Surrogate-model predictions for possibly hypothetical materials (not calculations)

Ca10GaS10 (calcium gallium sulfide) (C2/m) by ML-r²SCAN+rVV10 => modulus of rigidity 39.7 GPa
Cr3CoGe4 (P2/m) by ML-r2SCAN => modulus of rigidity 71 GPa
Be8Si3Sn2WN14 (I-4) by ML-r²SCAN+rVV10 => modulus of rigidity 143 GPa
MgZn7 intermetallic (Fm-3m) by ML-r2SCAN => modulus of rigidity 21.5 GPa